# Learned estimates of DFT results for real and hypothetical materials

ML-r²SCAN run on Sc2FeZn2 [C2/m] finished: free-carrier plasma frequency = 2.5 eV